| compound | symmetry | theory | remark | highest Γ-point phonon frequency [cm⁻¹] |
|---|---|---|---|---|
| NbAl3Sn2PtO13 | Fd-3m | ML-DFT-r2SCAN | without LO-TO splitting | 849 |
| orthorhombic tantalum hemicarbide | Pnma, #62 | ML-DFT-r2SCAN | without LO-TO splitting | 689 |
| triclinic Ti<sub>3</sub>CrFe<sub>2</sub>Ag<sub>3</sub>S<sub>12</sub> | P-1, #2 | ML-DFT-r2SCAN | without LO-TO splitting | 376 |
| BeMoN2 | P63/mmc | ML-DFT-r2SCAN | without LO-TO splitting | 869 |
| Ga3ScAs4 | Pmn21 | ML-HSEsol | without LO-TO splitting | 297 |
| rhombohedral ordered Mg<sub>0.5</sub>Zn<sub>0.5</sub>Se | R3m, #160 | ML-r²SCAN+rVV10 | without LO-TO splitting | 309 |
| monoclinic C<sub>18</sub>H<sub>13</sub>NO | C2/c, #15 | ML-r²SCAN+rVV10 | without LO-TO splitting | 3241 |
| triclinic Ta<sub>6</sub>S | P-1, #2 | ML-DFT-r2SCAN | without LO-TO splitting | 392 |
| Tl2Zr(AsO4)2 | P-3 | ML-r²SCANh | without LO-TO splitting | 957 |
| tetragonal Mn<sub>2</sub>FeF<sub>6</sub> | P4<sub>2</sub>/mnm, #136 | ML-DFT-r2SCAN | without LO-TO splitting | 488 |
| Al2GeSiTe6 | R3 | ML-DFT-r2SCAN | without LO-TO splitting | 340 |
| hexagonal AuCr<sub>2</sub>HS<sub>4</sub> | P-6m2, #187 | ML-r²SCAN+rVV10 | without LO-TO splitting | 1059 |